Estimated by a model fitted to DFT

* NiMnSb(100)/KNdTe2(10-14) interface: surrogate r2SCAN+rVV10 (remark: this method failed a lab check: work of separation) work of separation W_sep 1.18 J m⁻²
* tantalum monoboride (001)/zinc orthostannate (100) [spinel (110)] interface: surrogate r2SCAN+rVV10 (remark: this method failed a lab check: work of separation) work of separation W_sep 3.1 J m⁻²
* IrGe(101)/LuRh2(111) interface: surrogate r2SCAN+rVV10 work of separation W_sep 3.68 J m⁻²
* Fm-3m Co2FeSi(110) on P-4m2 AlInP2(112) [zincblende (110)]: surrogate r2SCAN+rVV10 (remark: this method failed a lab check: work of separation) work of separation W_sep 2.35 J m⁻²
* Zr2InN(10-10)/nickel monosilicide (001) interface: surrogate r2SCAN+rVV10 work of separation W_sep 2.71 J m⁻²
* cadmium germanium arsenide (101)/strontium zinc oxide (001) interface: surrogate r2SCAN+rVV10 work of separation W_sep 0.82 J m⁻²
* rubidium hexachloroplumbate (100)/c-BN(100) interface: surrogate r2SCAN+rVV10 work of separation W_sep 0.54 J m⁻²
* barium zinc fluoride (010)/SrCuAs(10-10) interface: surrogate r2SCAN+rVV10 work of separation W_sep 0.43 J m⁻²